These calculated values have been blurred a little, so none is exact.

For diffusion of the Ga(Ca)-V(Ca) complex in Ca1 F2 (Fm-3m, fluorite-type, singly negative), the approximate HSE06 hybrid DFT migration barrier (in all three dimensions) is about 1.5 eV.
Approximate r2SCAN meta-GGA migration barrier (in all three dimensions) for Mg(i) diffusion in Al1 As1 (F-43m, zinc-blende, doubly positive): about 0.9 eV.
Here the binding energy (positive if they attract) (Ge_La(+1) + Y_La(0) → Ge_La–Y_La(+1)) for a Ge–Y defect pair (Ge(La)–Y(La)) in A-type La2O3 is given by approximate r2SCAN meta-GGA as 0.46 eV.
Within the approximate r2SCAN+rVV10 with HSE06 band edges approximation, the electron barrier for Ru2Si (001) on a ThO2 (111) substrate (remark: this method failed a lab check: a barrier's change between two metals on one substrate) takes the value 2.20 eV.
Next is Ge on Si's site next to a vacancy of Si in α-quartz SiO2 (P3221) (remark: a lower state of Ge_Si–v_Si(+1) may be missing; Ge_Si–v_Si can rearrange into a lower defect), where approximate HSE06 hybrid DFT puts the binding energy (positive if they attract) (Ge_Si(0) + v_Si(0) + h⁺ → Ge_Si–v_Si(+1)) at about 1.8 eV.
The value we adopt for the approximate r2SCAN with HSE06 band edges hole barrier of ErZn12 in contact with CdZnTe2 (001) (remark: this method failed its lab check; 4f levels left out) is about 1.33 eV.
The segregation energy (from the interior of In0.5Ga0.5As) that approximate HSE06 hybrid DFT assigns to Cl_i at the In0.5Ga0.5As/InP(001) heterointerface (impurity sheet density 1.43×10¹⁴ cm⁻²) (remark: a nearly equal site gives another shift) is about 0.17 eV.
